compound, symmetry, system, theory, remark, result
Ti6AuIn (2 0 1) surface, Pm-3, -, ML-DFT (r2SCAN), -, surface energy σ 2.04 J/m^2
Sc2BaMn3, R-3m, -, ML-DFT (r2SCAN), -, bulk modulus B0 37.1 GPa
Al(001)/zabuyelite-type Li2CO3(001), -, -, ML-r2SCAN+rVV10, this method failed a lab check, interfacial cleavage energy 0.25 J/m^2
Ba4Nb2TeO12, R3m, -, ML-DFT (r2SCAN), -, total (electronic + ionic) dielectric constant 33.2
Sc5Bi3Te3PO2 (1 0 0) surface, Cm, -, ML-r2SCAN+rVV10, -, surface energy σ 0.54 J/m^2
Ba2SmMgInN4, Cm, "pair of Mg_N and N_Mg antisite defects, charge: 0", ML-DFT (r2SCAN), -, E_f (close antisite pair) 4.58 eV
NdOs4P12 (1 1 0) surface, Im-3, -, ML-RPBE, -, RPBE adsorption energy of CO -1.71 eV
Y4Pa3Si6N15, Cm, -, ML-hybrid DFT (HSE06), -, predicted bandgap energy 0.59 eV
amorphous Zr68Y32 oxynitride with 36% N, -, -, ML-r2SCAN+rVV10, a learned potential made the glass, dens. 5.38 g cm⁻³
AuCu2Al3, P6/mmm, -, ML-DFT (r2SCAN), -, G-modulus 54 GPa
Ta in Au at 550 K, -, -, ML-DFT (r2SCAN), -, free energy change per solute atom on segregation from the bulk to grain boundaries -0.16 eV
Ni2HfCo, Fm-3m, -, ML-DFT (r2SCAN), -, room-temperature resistivity 20.2 micro-ohm cm
SrGaAlO4, Pnma, -, ML-hybrid DFT (HSE06), -, ε∞ 3.14
amorphous Fe48Co34B18, -, -, ML-DFT (r2SCAN), a learned potential made the glass, energy of formation ΔEf 0.02 eV per atom
"LaScO3/SrSnO3, pseudomorphic on BaSnO3(001)", -, -, an ML model of a dielectric-dependent hybrid + spin-orbit coupling, this method failed a lab check, VBO (first layer relative to the second layer) 0.57 eV
amorphous (Al2O3)0.45(Ta2O5)0.44(Sc2O3)0.11, -, -, ML-DFT (r2SCAN), a learned potential made the glass, per-atom formation energy -3.09 eV per atom
Nb3Al3Re3N2O (2 1 2) surface, P4, -, ML-DFT (r2SCAN), -, E_vac − EF 4.14 eV
Ba3Mg2Au4Zn2, P-3m1, "neutral Au vacancy (V_Au), Au-rich", ML-DFT (r2SCAN), -, formation enthalpy 1.55 eV
Ga3AlSb4, P-43m, Ti on Al's site, ML-hybrid DFT (HSE06), further charges may be stable, transition level ε(0/-1) measured from the VBM 0.63 eV
Cs2Zn4O, I4/mmm, -, ML-DFT (r2SCAN), -, G-modulus 7.9 GPa
amorphous Fe54Ni30Hf16, -, -, ML-DFT (r2SCAN), a learned potential made the glass, dens. 9.78 g cm⁻³
Ru2CrN3, Imm2, -, ML-DFT (r2SCAN), -, G-modulus 103 GPa
Na4Al3Ge3O12Cl, P-1, at 300 K, ML-DFT (r2SCAN), -, κL (isotopically pure) 3.4 W/(m K)
Pr2SSe2, Pnma, -, ML-DFT (r2SCAN), -, G-modulus 31.5 GPa
Li5ReN4, Pmmn, "(110) surface, from the bulk band edges", ML-hybrid DFT (HSE06), -, valence band maximum below the vacuum level 4.98 eV
TlBi3Si6O18, P3, -, ML-r2SCAN+U and HSE06, -, ε∞ 3.50
Ag(001)/B-terminated CuAl2-type Mo2B(001), -, -, ML-r2SCAN+rVV10, this method failed a lab check, interfacial cleavage energy 2.44 J/m^2
La3Sn7/4H-SiC(000-1) contact, -, -, ML-r2SCAN with HSE06 band edges, this method failed a lab check, Schottky barrier Φn 2.44 eV
Dy3Cu6Al2, Im-3m, -, ML-DFT (r2SCAN), -, room-temperature resistivity 72 micro-ohm cm
IrSe2 (2L), -, -, ML-r2SCAN+rVV10, this method failed a lab check, reversible work of separation per unit interface area 0.612 J/m^2
"GaAs(111)B/Bi2Ti4O11(20-1) heterostructure, coincidence cell 2", -, -, ML-r2SCAN+rVV10 with HSE06 band edges, -, VBO (film relative to the substrate) 2.91 eV
Pm-3m YAg(110) on Fm-3m BaSe(100), -, -, ML-r2SCAN+rVV10, this method failed a lab check, work of separation (WoS) 0.80 J/m^2